Machine-learning estimates for known or invented materials

Within ML-r²SCAN with HSE06 band edges, HfOs on Si(110) (remark: this method failed a lab check) is found to have an electron barrier height of 0.35 eV.
Within ML-r²SCAN+rVV10, Si30H20Cu2N6O8 [P-1, #2] is found to have a formation enthalpy of -0.61 eV per atom.
Within ML-r²SCAN+rVV10 with HSE06 band edges, P4/nmm CaHI(001) on I41/amd BaCu2O2(001) is found to have a valence band offset of CaHI with respect to BaCu2O2 of -2.54 eV.
Within ML-r2SCAN meta-GGA, BaPd4Al2Si2 [P4/mmm, #123] is found to have a shear modulus μ of 39.6 GPa.
Within ML-r²SCAN+rVV10, amorphous Lu23Ge18Te59 (remark: a learned potential made the glass) is found to have a formation energy relative to the pure elements of -0.53 eV per atom.
4H-SiC covered by Zr0.6Si0.4O2 was studied in ML-r²SCAN with hybrid band edges (remark: a learned potential made the glass; this method failed a lab check), where its conduction band offset (Zr0.6Si0.4O2 relative to 4H-SiC) equals 1.13 eV.
cubic SrZrO3(100)/SiO2(001) (I-42d) was studied in ML-r²SCAN+rVV10 with HSE06 band edges, where its valence band offset of SrZrO3 with respect to SiO2 equals 2.41 eV.
BaSi2O5(100)/monoclinic BiVO4(010) was studied in ML-r²SCAN+rVV10 with HSE06 band edges, where its valence band offset of BaSi2O5 with respect to BiVO4 equals 0.19 eV.
Within ML-r2SCAN meta-GGA, the (0001) surface plane of Y3Ni2Au [P-3m1, #164] is found to have an electron work function of 3.11 eV.
melt-quenched amorphous Ga0.53La0.36Ti0.11O1.56 was studied in ML-r2SCAN meta-GGA (remark: a learned potential made the glass), where its static dielectric constant ε0 equals 17.6.
Rb2MgSiTe4 [I-42m] was studied in ML-r²SCAN+rVV10, where its hole effective mass equals 0.95 mₑ.
Al8Cu8SiSe7S8 [R3m] was studied in ML-r²SCAN+rVV10, where its formation enthalpy equals -0.74 eV per atom.
Ru3Pb2Mg2 [Pmmn, #59] was studied in ML-r2SCAN meta-GGA, where its free-carrier plasma frequency equals 3.00 eV.
Within ML-r2SCAN meta-GGA, the (100) surface of CdGeP2 [Pna21] is found to have an ionisation energy of 5.43 eV.
an Al2TiO5(010)/ScNiSb(110) stack was studied in ML-r²SCAN+rVV10 (remark: this method failed a lab check), where its work of separation equals 1.22 J/m^2.
Within ML-HSE06 hybrid DFT, Nb9As11 [Cmcm, #63] is found to have a predicted VBM–CBM gap of 0.00 eV.
KNaCrO4 [C2, #5] was studied in ML-r2SCAN meta-GGA, where its B0 equals 29.8 GPa.
Within ML-r2SCAN meta-GGA, TlHfF5 [P2_1/c, #14] is found to have a hole effective mass of 4.1 mₑ.
ferroelectric orthorhombic HfO2(100)/InI(010), lattice match 2 was studied in ML-r²SCAN+rVV10 with HSE06 band edges, where its valence band offset of HfO2 with respect to InI equals -3.81 eV.
P-3m1 HfS2(0001) on Fm-3m Co2MnSi(110) was studied in ML-r²SCAN+rVV10 (remark: this method failed a lab check), where its work of separation equals 1.06 J/m^2.
Within ML-r2SCAN meta-GGA, amorphous Si78Al13Ti9 oxynitride with 40% N (remark: a learned potential made the glass) is found to have an energy of formation (E_form) of -2.12 eV per atom.
Ni8AgRh2 [Immm, #71] was studied in ML-r2SCAN meta-GGA, where its predicted VBM–CBM gap equals 0.00 eV.
Substitutional Mg on the La site in LaYTe3 [Cmcm, #63] was studied in ML-r²SCAN+rVV10 with HSE06 band edges (remark: further charges may be stable), where its (-/0) thermodynamic transition level above the valence band edge equals 0.01 eV.
Interstitial Li in KGeTaO5 [C2/c] was studied in ML-r²SCAN with HSE06 band edges (remark: further charges may be stable), where its (0/+) thermodynamic transition level above the valence band edge equals 4.78 eV.